# Learned estimates of DFT results for real and hypothetical materials

Task: estimate the ML-r²SCAN+rVV10 result for ScY$_{2}$AcS$_{2}$O$_{4}$ in P$\bar{4}$m2 (at 300 K).
Answer: isotope-pure lattice thermal conductivity (LTC) 6.5 W/mK

Task: estimate the ML-r2SCAN result for Zr$_{3}$SiO$_{8}$ in P2$_{1}$/c (at 300 K).
Answer: isotope-pure lattice thermal conductivity (LTC) 4.4 W/mK

Q: What does ML-r²SCAN+rVV10 give for Ge$_{3}$SSe$_{2}$ in P3m1?
A: The average LTC at 300 K excluding isotope scattering, from r2SCAN Boltzmann transport calculations is 3.06 W/mK.

Q: What does ML-r²SCAN+rVV10 give for SnNa$_{2}$Cs$_{3}$P$_{3}$ in Cmce (at 300 K)?
A: The isotope-pure lattice thermal conductivity (LTC) is 0.90 W/mK.

Task: estimate the ML-r²SCAN+rVV10 result for Cu$_{3}$H$_{3}$Br$_{2}$ClO$_{3}$ in P2$_{1}$/c.
Answer: average LTC at 300 K excluding isotope scattering, from r2SCAN Boltzmann transport calculations 1.63 W/mK

Q: What does ML-r2SCAN give for BaSr2CaY2Cr2Se8 in P-1 (temperature: 300)?
A: The average LTC at 300 K excluding isotope scattering, from r2SCAN Boltzmann transport calculations is 1.88 W/mK.

Q: What does ML-r²SCAN+rVV10 give for AlFeY$_{3}$S$_{7}$ in P6$_{3}$ (at 300 K)?
A: The isotope-pure lattice thermal conductivity (LTC) is 1.10 W/mK.

Q: What does ML-r2SCAN give for Sr$_{2}$As$_{6}$O$_{11}$ in P1 (temperature: 300)?
A: The average LTC at 300 K excluding isotope scattering, from r2SCAN Boltzmann transport calculations is 0.86 W/mK.

Q: What does ML-r2SCAN give for BiOF in R-3 (at 300 K)?
A: The isotope-pure lattice thermal conductivity (LTC) is 1.88 W/mK.

Q: What does ML-r2SCAN give for SrCu(SeO3)2 in C2/c (at 300 K)?
A: The isotope-pure lattice thermal conductivity (LTC) is 2.84 W/mK.

Task: estimate the ML-r2SCAN result for MoSnSrO$_{6}$ in P312 (at 300 K).
Answer: isotope-pure lattice thermal conductivity (LTC) 3.5 W/mK

Q: What does ML-r2SCAN give for Pb$_{4}$SiS$_{5}$ in P1 (temperature: 300)?
A: The average LTC at 300 K excluding isotope scattering, from r2SCAN Boltzmann transport calculations is 0.60 W/mK.

Q: What does ML-r2SCAN give for HfMg4ZrS2N8 in C2?
A: The average LTC at 300 K excluding isotope scattering, from r2SCAN Boltzmann transport calculations is 8.6 W/mK.

Q: What does ML-r2SCAN give for Ac2O3 in R-3c (temperature: 300)?
A: The average LTC at 300 K excluding isotope scattering, from r2SCAN Boltzmann transport calculations is 5.6 W/mK.

Q: What does ML-r2SCAN give for TiGeO4 in P21212 (at 300 K)?
A: The isotope-pure lattice thermal conductivity (LTC) is 9.3 W/mK.

Q: What does ML-r2SCAN give for SiAs$_{5}$ in R3m (at 300 K)?
A: The isotope-pure lattice thermal conductivity (LTC) is 9.7 W/mK.